Compound & Space group & System & Functional & Remark & Result \\
\hline
AgMg(110)–lead(II) oxide (001) (litharge type) interface & - & - & ML-r2SCAN+rVV10 with HSE06 band edges & - & electron injection barrier 0.71 eV \\
ScIn3 & Pm-3m & (111) surface & ML-r2SCAN & - & E$_{surf}$ 0.60 J/m2 \\
amorphous ZnO-In$_{2}$O$_{3}$-Ga$_{2}$O$_{3}$ (molar ratio 72.6:21:6.4) & - & - & ML-r2SCAN+rVV10 & a learned potential made the glass & formation energy relative to the pure elements -1.67 eV/atom \\
FeSn$_{2}$Po$_{3}$C$_{4}$ & Imm2 & - & ML-r2SCAN+rVV10 & - & free-carrier plasma frequency 2.16 eV \\
Y (yttrium) & P6/mmm & isolated P impurity & ML-r2SCAN & - & heat of solution with respect to the pure elemental solute -2.27 eV \\
Na$_{2}$SeO$_{3}$ (sodium selenite) & P2$_{1}$/c & - & ML-r2SCAN & - & modulus of rigidity 25.5 GPa \\
amorphous Si55Al30W15 oxide & - & - & ML-r2SCAN with HSE06's shift & a learned potential made the glass; this method failed a lab check & predicted optical band gap (Tauc) 4.68 eV \\
film of nickel(100) on calcium metaniobate (100) & - & - & ML-r2SCAN+rVV10 with HSE06 band edges & this method failed a lab check & electron injection barrier 2.28 eV \\
Mg3WO6 & R-3 & Cu on Mg's site, in the growth that favours it most & ML-r2SCAN with HSE06 band edges & further charges may be stable & formation energy with the Fermi level at midgap 0.58 eV \\
Sc4Mo8Ga3AlB16 & Pmmm & - & ML-r2SCAN & - & modulus of rigidity 158 GPa \\
crystalline TaZrN$_{2}$/amorphous hafnium oxide interface & - & - & ML-r2SCAN & a learned potential made the glass; this method failed a lab check & effective workfunction Φ$_{eff}$ 4.29 eV \\
MgRhPt$_{6}$ & P4/mmm & - & ML-r2SCAN & - & modulus of rigidity 89 GPa \\
MgAl$_{2}$Si$_{6}$O$_{16}$(120) & P$\bar{1}$ & - & ML-r2SCAN+D4 & - & valence band maximum below the vacuum level 7.11 eV \\
GeSn$_{35}$C$_{36}$ & P3m1 & - & ML-DD-r2SCANH with spin-orbit coupling & - & predicted electronic band gap 1.32 eV \\
amorphous Hf$_{57}$Sn$_{34}$Ga$_{9}$ (at.%) & - & - & ML-r2SCAN with HSE06's shift & a learned potential made the glass; this method failed a lab check & predicted optical band gap (Tauc) 2.29 eV \\
TbCd2Sn & P4/mmm & (110) surface & ML-r2SCAN & - & E$_{surf}$ 0.96 J/m2 \\
ordered In$_{1.25}$Ga$_{0.75}$Te$_{5}$ & I$\bar{4}$ & - & ML-r2SCAN & - & ion-clamped dielectric constant (r²SCAN) 11.9 \\
amorphous Si$_{16}$Te$_{70}$S$_{14}$ (at.%) & - & - & ML-r2SCAN+rVV10 & a learned potential made the glass & formation energy relative to the pure elements -0.07 eV/atom \\
KGaGeTe4 & I-4 & - & ML-r2SCAN+rVV10 & - & modulus of rigidity 9.3 GPa \\
ZrSi homobilayer & - & - & ML-r2SCAN+rVV10 & this method failed a lab check & work of adhesion (W$_{ad}$) 0.389 J/m2 \\
C$_{2}$Cl$_{4}$F$_{2}$ & C2/m & - & ML-r2SCAN & - & high-frequency dielectric constant 2.40 \\
RbSb3O8 & P-3 & (10-11) surface & ML-r2SCAN & - & E$_{surf}$ 0.87 J/m2 \\
Ti$_{3}$Cu$_{4}$/6H-SiC(0001) stack & - & - & ML-r2SCAN with HSE06 band edges & this method failed a lab check & electron injection barrier 0.94 eV \\
Ta$_{2}$O$_{5}$ (tantalum pentoxide) & Cm & vanadium substituting for tantalum & ML-r2SCAN with HSE06 band edges & further charges may be stable & trap level E$_{t}$ − E$_{v}$ (−1/0) 2.72 eV \\